Properties predicted by machine learning (not simulated directly):

Crystal	Space group	Theory	Speed of longitudinal sound waves [km s⁻¹]
VYAg	I4mm	ML-r²SCAN	4.3